Rough figures, taken from calculations and perturbed at random.

Approximate r2SCAN+rVV10 with HSE06 band edges | the 2D heterostructure WSi2N4/GeSe (remark: this method failed a lab check: barrier for holes) | valence band offset of the bottom layer with respect to the top layer | 0.8 eV
This section concerns the 2D heterostructure TeO2/GaS (remark: this method failed a lab check: barrier for holes), whose valence band offset of the bottom layer with respect to the top layer in approximate r2SCAN+rVV10 with HSE06 band edges is -0.4 eV.
Entry for SnS2 on BiTeI (remark: this method failed a lab check: barrier for holes): approximate r2SCAN+rVV10 with HSE06 band edges valence band offset of the bottom layer with respect to the top layer = 0.69 eV.
For the 2D heterostructure Mo0.25W0.75Se2/ZrS2 (remark: this method failed a lab check: barrier for holes), approximate r2SCAN+rVV10 with HSE06 band edges gives the valence band offset of the bottom layer with respect to the top layer as -1.6 eV.
For the 2D heterostructure LaOBr/HfSSe (remark: this method failed a lab check: barrier for holes), we find the approximate r2SCAN+rVV10 with HSE06 band edges valence band offset of the bottom layer with respect to the top layer to be 1.31 eV.
The approximate r2SCAN+rVV10 with HSE06 band edges functional places the valence band offset of the bottom layer with respect to the top layer for the 2D heterostructure MoTe2/InSe (remark: this method failed a lab check: barrier for holes) at -1.1 eV.
With exchange and correlation described by approximate r2SCAN+rVV10 with HSE06 band edges, the valence band offset of the bottom layer with respect to the top layer for the 2D heterostructure BiOCl/MoSi2N4 (remark: this method failed a lab check: barrier for holes) is 2.40 eV.
